Rb4P2As9 in C2/c; ML-r²SCAN+rVV10; shear modulus G 6.8 GPa
Ti2Au8Al in Immm; ML-r2SCAN; shear modulus G 39.1 GPa